# Learned estimates of DFT results for known or invented materials

ML-r2SCAN+rVV10 with HSE06 band edges run on titanium disilicide (010) (Fddd) contact on rhombohedral boron(01-12) (remark: this method failed a lab check) finished: n-SBH = 1.23 eV
ML-r2SCAN with HSE06 band edges run on C6H6N4S4 (C2/c, No. 15), Te atom occupying a S lattice site (remark: further charges may be stable) finished: (0/-1) charge transition level above the VBM = 2.98 eV
ML-r2SCAN with HSE06 band edges run on B3 magnesium monosulfide, As atom occupying a S lattice site (remark: further charges may be stable) finished: (0/-1) charge transition level above the VBM = 2.22 eV
ML-PBEsol run on Ir3Hf5B (P63/mcm, No. 193), (21-31) surface finished: surface energy per unit area = 2.15 J m-2
ML-r2SCAN+rVV10 run on Te–Se glass (16 at.% Te and 84 at.% Se) (remark: a learned potential made the glass) finished: formation energy E_f = 0.10 eV atom⁻¹
ML-r2SCAN+rVV10 run on C11H9N3O2S (C2, No. 5) finished: G = 5.5 GPa
ML-r2SCAN+rVV10 run on Fm-3m Fe3Si(111) on P21/m PbTi3O7(001) (remark: this method failed a lab check) finished: separation work = 2.14 J m-2
ML-r2SCAN+rVV10 run on 1L-MoSSe (S side down)/lead(100) finished: rigid work of separation = 0.42 J m-2
ML-HSE06 run on Zn2SiO4 (I-42d), Br on O's site (remark: further charges may be stable) finished: (+1/0) charge transition level above the VBM = 4.71 eV
ML-r2SCAN with HSE06's shift run on ZnAlYON glass (26.9 at.% Zn, 13.5 at.% Al, 6 at.% Y, 48.2 at.% O and 5.4 at.% N) (remark: a learned potential made the glass; this method failed a lab check) finished: predicted Tauc-plot optical bandgap = 3.15 eV
ML-r2SCAN run on Bi3AgLi2Se6 (Cmm2, No. 35) finished: enthalpy of formation = -0.63 eV atom⁻¹
ML-HSE06 run on Ge–Sb–Te–Se glass (21 at.% Ge, 17 at.% Sb, 16 at.% Te and 46 at.% Se) (remark: a learned potential made the glass) finished: predicted electronic band gap ignoring tail states = 1.83 eV
ML-r2SCAN run on VAg2CsO4 (Ama2, No. 40) finished: high-frequency dielectric constant ε∞ (r2SCAN) = 3.92
ML-HSE06 run on Ba4PdNa2 (C2/m, No. 12) (remark: without LO-TO splitting) finished: highest optical phonon frequency at Γ = 145 cm⁻¹
ML-r2SCAN+rVV10 run on Zn5As3 (R-3m, No. 166), (10-14) surface finished: surface energy per unit area = 0.49 J m-2
ML-RPBE run on Rh3Sc (Pm-3m, No. 221), (111) surface finished: Ead of H using RPBE = -0.68 eV